Neural-network predictions for possibly hypothetical materials (not calculations):

* MoTiMn in I4/mmm: ML-r²SCAN logarithmic volume derivative of the magnetic moment 2.36